Surrogate-model predictions

| Crystal | Space group | Case | Theory | Remark | Result |
|---|---|---|---|---|---|
| BN | - | Ca_i, q = +2, zinc-blende | surrogate r2SCAN | - | diffusion barrier 2.02 eV |
| rhombohedral LaAlO3 | R-3c | complex of a Mn atom occupying a La site and an O interstitial | surrogate HSE06 | - | energy released by the reaction Mn_La(0) + O_i(0) → Mn_La–O_i(0) 0.68 eV |
| 4H-SiC | P63mc | one Pt atom in place of a host C atom immediately neighbouring substitutional N on the C site | estimated HSE06 | - | pair binding energy (N_C(+1) + Pt_C(0) → N_C–Pt_C(+1)) 0.38 eV |
| alpha-Al2O3 | R-3c | Cu on Al's site next to Ti on Al's site | ML-predicted HSE06 | - | binding energy (positive if they attract) (Cu_Al(-2) + Ti_Al(0) → Cu_Al–Ti_Al(-2)) 0.31 eV |
| silicon | - | complex of an extra, interstitial Fe atom and interstitial Na | ML-estimated HSE06 | - | binding energy (positive if they attract) (Fe_i(+1) + Na_i(+1) → Fe_i–Na_i(+2)) -0.25 eV |
| alpha-quartz SiO2 | - | complex of B replacing a Si atom and K in place of one Si atom | estimated HSE06 | shallow levels aren't counted | +2/+1 level relative to the VBM 0.21 eV |
| monoclinic ZrO2 | P21/c | Ta on Zr's site next to interstitial vanadium (V, which isn't a vacancy) | estimated hybrid DFT (HSE06) | - | binding energy (positive if they attract) (Ta_Zr(+1) + vanadium_i(0) → Ta_Zr–vanadium_i(+1)) 0.24 eV |
| wurtzite GaN | - | In at a site normally held by Ga immediately neighbouring Sn substituting for Ga | ML-HSE06 | - | stabilization energy of the pair in In_Ga(0) + Sn_Ga(+1) → In_Ga–Sn_Ga(+1) -0.02 eV |
| HfZrO4 | Pc | As-on-O substitution adjacent to Si on the Hf sublattice, an ordered alloy | ML-estimated HSE06 | - | neutral complex dissociation energy 1.66 eV |
| monoclinic Ga2O3 | - | Ga_i-Ga_i pair | surrogate HSE06 | shallow levels aren't counted | thermodynamic charge transition level (+6/+4) from the valence band 2.83 eV |
| quartz-type GeO2 | - | diffusing Ag interstitials with charge +2 | surrogate HSE06 | - | hopping barrier for long-range diffusion 0.22 eV |
| baddeleyite-type HfO2 | - | single Sc atom replacing Hf immediately neighbouring Si on the Hf sublattice | ML-predicted HSE06 | - | binding energy (positive if they attract) (Sc_Hf(0) + Si_Hf(+1) → Sc_Hf–Si_Hf(+1)) 0.48 eV |
| rock-salt MgO | - | Mn on the Mg site paired with substitutional Mn on the Mg sublattice | ML-estimated HSE06 | - | energy lowering upon pairing, Mn_Mg(-1) + Mn_Mg(-1) → Mn_Mg–Mn_Mg(-2) 0.42 eV |
| TiN | Fm-3m | Mo migration by the vacancy mechanism, rock-salt, on N's site, paired with a vacancy of N | ML-r2SCAN | - | activation energy for migration 3.7 eV |
| w-AlN | - | nearest-neighbour pair of Be substituting for Al and In occupying one Al site | surrogate HSE06 | - | binding energy evaluated at the valence band's top 0.09 eV |
| rutile TiO2 | P42/mnm | 1NN complex of one Sn atom in place of a host Ti atom with Ga on the Ti sublattice | ML-HSE06 | - | equilibrium binding energy at the host's own trapped hole's level 0.03 eV |
| zinc-blende GaAs | - | Mg interstitial carrying total charge 0 | ML-predicted r2SCAN | - | migration barrier 1.14 eV |
| InGaZnO4 | P2/m | B on In's site next to Li on Ga's site, an ordered alloy | ML-estimated HSE06 | - | binding energy (positive if they attract) (B_In(0) + Li_Ga(-2) → B_In–Li_Ga(-2)) 0.27 eV |
| orthorhombic Si2N2O | - | As_int^+3 | estimated r2SCAN | - | activation energy for migration 1.08 eV |
| bixbyite Sc2O3 | - | K on Sc's site next to Te on O's site | ML-estimated HSE06 | - | binding energy (positive if they attract) (K_Sc(0) + Te_O(+2) → K_Sc–Te_O(+2)) 3.35 eV |
| β-Si3N4 | - | 1NN complex of a single O atom replacing N with the Fe-on-Si substitution | estimated HSE06 | shallow levels aren't counted | ε(-1/-3) referenced to the valence band edge 5.22 eV |
| cubic InP | F-43m | As_In-Li_In complex | estimated HSE06 | shallow levels aren't counted | 0/-1 level below the conduction band minimum 0.2 eV |
| zircon, ZrSiO4 | - | I at an O site next to a La atom occupying a Zr site | ML-estimated HSE06 | - | binding energy (Fermi level at mid-gap) 0.7 eV |
| TiC | Fm-3m | F migration by the interstitial mechanism, rock-salt | ML-predicted r2SCAN | - | migration enthalpy 2.93 eV |
| zinc-blende ZnSe | F-43m | C_i interstitial paired with a Ni_i interstitial | estimated HSE06 | - | binding energy of the complex formed via C_i(-1) + Ni_i(0) → C_i–Ni_i(-1) 0.65 eV |
| hafnon, HfSiO4 | - | first-neighbour pair formed by La at a site normally held by Hf and Ag substituting for Si | ML-predicted HSE06 | - | binding energy (positive if they attract) (Fermi level at the valence band's top) 0.14 eV |
| wurtzite BeO | - | interstitial Co in the first coordination shell of one I atom in place of a host O atom | estimated HSE06 | - | stabilization energy of the pair in I_O(+1) + Co_i(+2) → I_O–Co_i(+3) -1.26 eV |
| ceria (CeO2) | Fm-3m | interstitial Cu next to an interstitial Na atom | ML-HSE06 | shallow levels aren't counted | (+4/+3) level measured from the valence band maximum 0.38 eV |
| YOF | R-3m | migration of interstitial Cr, rhombohedral, charge +2 | ML-predicted r2SCAN | - | migration barrier 1.97 eV |
| diamond (C) | - | Pd on C's site next to interstitial O | estimated HSE06 | - | defect-pair binding energy for Pd_C(+1) + O_i(0) → Pd_C–O_i(+1) 2.43 eV |
| hexagonal La2O3 | - | extra, interstitial hydrogen atom beside molybdenum in place of one lanthanum atom | estimated HSE06 | shallow levels aren't counted | transition level above valence band (-1/-2) 4.42 eV |
| SiGe | - | Se atom at an interstitial site carrying total charge +2, ordered zinc-blende | ML-HSE06 | - | migration enthalpy 1.53 eV |